According to ML-r2SCAN, SrCaCd2O4 (space group Cmmm) has a pressure derivative of the band gap of 33 meV/GPa.